Machine-learning estimates, not calculations

compound  method  remark  work of separation [J/m²]
cubic TiRu(110)/rhombohedral LaCuO3(11-20) stack  ML-estimated r2SCAN+rVV10  -  5.19
orthorhombic Pb2OClF(010)/cubic GaAs(110) stack  ML-estimated r2SCAN+rVV10  -  0.57
orthorhombic HfGe2(010)/hexagonal Be(0001) stack  ML-estimated r2SCAN+rVV10  -  2.77
R-3m KPrO2(10-14) on Fm-3m HfO2(110)  ML-estimated r2SCAN+rVV10  -  1.59
cubic CoSi2(110)/monoclinic AlNbO4(110) stack  ML-estimated r2SCAN+rVV10  this method failed a lab check: work of separation  1.32
cubic LaRu2(111)/tetragonal Ca4As2O(001) stack  ML-estimated r2SCAN+rVV10  this method failed a lab check: work of separation  1.54
cubic TbZn(111)/TiSi2(010) (Cmcm) stack  ML-estimated r2SCAN+rVV10  -  3.02
tetragonal ZrO2(001)/cubic InAs(110) stack  ML-estimated r2SCAN+rVV10  -  0.58
cubic MgS(100)/cubic LiAlSi(100) stack  ML-estimated r2SCAN+rVV10  -  0.66
cubic HfRu(111)/hexagonal Tm(0001) stack  ML-estimated r2SCAN+rVV10  -  3.93
hexagonal TaB2(10-11)/rhombohedral GeTe(11-20) stack  ML-estimated r2SCAN+rVV10  this method failed a lab check: work of separation  1.41
Tl(0001) on CoSi2(111)  ML-estimated r2SCAN+rVV10  this method has passed no lab check, and failed one on pairs that react  1.5
P63/mmc Ti3Al(0001) on P-62m Pd2Si(0001)  ML-estimated r2SCAN+rVV10  -  3.8
Fm-3m Co(111) on R-3m SrCN2(11-20)  ML-estimated r2SCAN+rVV10  this method failed a lab check: work of separation  0.64
hexagonal Nb2GaC(0001)/tetragonal CdSiAs2(110) stack  ML-estimated r2SCAN+rVV10  this method failed a lab check: work of separation  3.14
cubic Mo3Al2C(110)/tetragonal NbIr(110) stack  ML-estimated r2SCAN+rVV10  -  4.56
tetragonal VNi3(112)/hexagonal BN(0001) stack  ML-estimated r2SCAN+rVV10  this method failed a lab check: work of separation  1.07
cubic ZnS(111)A/trigonal Ge2Sb2Te5(0001) stack  ML-estimated r2SCAN+rVV10  -  0.26
tetragonal ZnIn2Se4(100)/tetragonal LaSF(001) stack  ML-estimated r2SCAN+rVV10  -  0.29
cubic VIr3(110)/monoclinic Ga2Se3(010) stack  ML-estimated r2SCAN+rVV10  this method failed a lab check: work of separation  2.5
Pm-3m ScPd3(100) on P63/mcm Zr5Ge3(10-10)  ML-estimated r2SCAN+rVV10  -  4.03
cubic CsBr(110)/tetragonal AgAlSe2(101) stack  ML-estimated r2SCAN+rVV10  -  0.35
Fm-3m Co2MnGa(110) on R-3m KPrTe2(10-14)  ML-estimated r2SCAN+rVV10  this method failed a lab check: work of separation  1.2
tetragonal TmOI(001)/rhombohedral Sr2NBr(10-14) stack  ML-estimated r2SCAN+rVV10  -  0.4